Formula & Symmetry & Theory & Predicted band gap with SOC [eV] \\
\hline
Ag1 Ga5 Se8 & P-42m & ML-GW (G₀W₀@r2SCAN) & 1.60 \\